P-3m1 Ho2O2Se(0001) on Pnma Sr3GeO(010) by ML-r²SCAN+rVV10 with HSE06 band edges (remark: 4f levels left out) → valence band offset (film relative to the substrate) -2.5 eV
cubic ScN (100)/orthorhombic GeSe (100) heterojunction by ML-r²SCAN+rVV10 with HSE06 band edges → valence band offset (film relative to the substrate) -0.3 eV
trigonal Se (10-10)/SiC (100) [F-43m] heterojunction, coincidence cell 2 by ML-r²SCAN+rVV10 with HSE06 band edges → valence band offset (film relative to the substrate) 1.5 eV
hexagonal MoSe₂ (0001)/rhombohedral RbYS₂ (0001) heterojunction by ML-r²SCAN+rVV10 with HSE06 band edges → valence band offset (film relative to the substrate) -0.7 eV
Fm-3m KF(100) on I41/amd YVO4(100) by ML-r²SCAN+rVV10 with HSE06 band edges → valence band offset (film relative to the substrate) -1.2 eV
cubic CsHgF₃ (110)/cubic Lu₂O₃ (110) heterojunction by ML-r²SCAN+rVV10 with HSE06 band edges → valence band offset (film relative to the substrate) -0.4 eV
F-43m BAs(100) on Cmcm SnSe(010), fit 2 by ML-r²SCAN+rVV10 with HSE06 band edges → valence band offset (film relative to the substrate) 0.2 eV
I4/mmm SnF4(001) on Cmc21 Si2N2O(110) by ML-r²SCAN+rVV10 with HSE06 band edges → valence band offset (film relative to the substrate) -3.6 eV
cubic Ge (110)/cubic SrS (100) heterojunction by ML-r²SCAN+rVV10 with HSE06 band edges → valence band offset (film relative to the substrate) 2.1 eV
rhombohedral Al₄C₃ (0001)/cubic InP (111)A heterojunction, coincidence cell 3 by ML-r²SCAN+rVV10 with HSE06 band edges → valence band offset (film relative to the substrate) -0.4 eV
orthorhombic Ca₂SiO₄ (100)/orthorhombic GeSe (001) heterojunction by ML-r²SCAN+rVV10 with HSE06 band edges → valence band offset (film relative to the substrate) -2.5 eV
cubic LaAlO₃ (100)/tetragonal Ba₂CaWO₆ (110) heterojunction by ML-r²SCAN+rVV10 with HSE06 band edges → valence band offset (film relative to the substrate) 0.3 eV